These calculated values have been blurred a little, so none is exact

According to approximate HSE06, the Ti_Hf–Sc_Hf center in HfO2 (hafnium oxide) [No. 29] (remark: the host may rearrange around Sc_Hf–Ti_Hf(+1); the host may rearrange around Sc_Hf(+1)) has a binding energy (positive if they attract) (Sc_Hf(+1) + Ti_Hf(0) → Sc_Hf–Ti_Hf(+1)) of 0.32 eV. According to approximate HSE06, Ti on Hf's site next to Y on Zr's site in HfZrO4 [Pc] (an ordered alloy) (remark: the host may rearrange around Ti_Hf–Y_Zr(+1); the host may rearrange around Ti_Hf(+2); the host may rearrange around Y_Zr(+1)) has a binding energy (positive if they attract) (Fermi level at the host's own trapped hole's level) of -0.14 eV. At the approximate HSE06 level, a complex of a C vacancy and Si-site vanadium in 4H-silicon carbide shows a transition level above valence band (+1/0) of 1.57 eV.